Estimates, from a fitted model

Columns: ML-estimated coefficient of thermal conductivity [W/(m K)]; ML-estimated Debye temperature [K]; ML-estimated hardness H [HV]; ML-estimated volume modulus [GPa]
K2LuFeAuF11 is 1.32 250 241 43.3
Hf3Sb4Rh3 is 3.58 280 755 142
InSnTe₃ (R3̄) is 0.57 150 113 30.0
CrGa₂ is 12.1 330 360 90
Cu₀.₅₅Ag₀.₄GaO₀.₂Te₁.₈ is 1.14 200 254 50
Ho₂.₉₃Ba₀.₀₇Fe₅O₁₂ is 4.87 500 1128 163
ZnS0.66O0.34 is 6.8 350 319 95
CaDyCdClO3 is 2.72 330 348 89
Ba₅Na₂W₃O₁₅ is 2.01 340 726 97
zirconium tetraiodide is 0.75 110 80 11.1
Mg₂Ge₀.₇Si₀.₃ is 3.88 500 538 54
Zr₂Tl₃Sb₃S₁₀ is 0.74 200 85 30.2
K₃Bi₂Br₉ is 0.331 130 46.6 13.8
NbPSe₄ is 2.07 200 217 27.8
K₀.₄Tl₁.₆O is 1.25 130 108 24.6
BeSnP2 (I-42d) is 19.2 440 826 80
SrMgS₆C₂ is 1.46 280 183 36.4
AgSrSiO₃F is 1.26 340 488 84
SmCr₅As₃ is 3.71 350 543 110
Mg2Ge0.67Si0.33 is 3.85 500 538 54
MoTe0.47Se1.53 is 16.3 240 315 47.4
Cu0.55Ag0.4In0.7Al0.3Te2 is 1.18 190 190 42.3
Sr₁.₉₇Ba₀.₀₃TcO₄ is 2.86 450 783 130
Er₂MoS₆ is 2.38 250 297 55